| compound | functional | remark | conduction band discontinuity (insulator relative to the semiconductor) [eV] |
|---|---|---|---|
| a-TaO2.14N0.24–ML tungsten diselenide interface | ML-r²SCAN with hybrid band edges | a learned potential made the glass; this method failed a lab check | 0.14 |